{"compound": "CuAu₃ (111) [Pm3̄m] contact on BaF₂ (111) [Fm3̄m]", "method": "ML-r²SCAN+rVV10 with HSE06 band edges", "remark": "this method failed a lab check", "Φ_Bn [eV]": 4.0}
{"compound": "Pm-3m PrMg(111) on F-43m AlP(110)", "method": "ML-r²SCAN+rVV10 with HSE06 band edges", "remark": "this method failed a lab check; 4f levels left out", "Φ_Bn [eV]": 0.5}
{"compound": "NbB₂ (101̄1) [P6/mmm] contact on SnF₄ (001) [I4/mmm]", "method": "ML-r²SCAN+rVV10 with HSE06 band edges", "remark": "this method failed a lab check", "Φ_Bn [eV]": 0.0}
{"compound": "Pnma Ni2Si(100) on Pm-3m BaSnO3(100)", "method": "ML-r²SCAN+rVV10 with HSE06 band edges", "remark": "this method failed a lab check", "Φ_Bn [eV]": -0.2}